Machine-learning estimates, not calculations

compound	functional	remark	interfacial work of separation [J/m^2]
cubic ZrMo2(111) on a cubic VN(100) substrate	ML-r2SCAN+rVV10	-	3.53
tetragonal Nb5Te4(100) on a cubic Co2FeAl(111) substrate	ML-r2SCAN+rVV10	-	1.97
hexagonal Cr2AlC(0001) on a cubic TiRe(100) substrate	ML-r2SCAN+rVV10	-	5.72
Sb(0001)–SnO2-terminated BaSnO3(001) (cubic perovskite structure) interface	ML-r2SCAN+rVV10	this method failed a lab check: a work of adhesion's change between two substrates	0.61